Output of a DFT surrogate for known or invented materials (not first-principles results).

Task: estimate the ML-hybrid DFT (HSE06) result for TiSr3GeO7 (space group I4mm).
Answer: predicted band gap 3.30 eV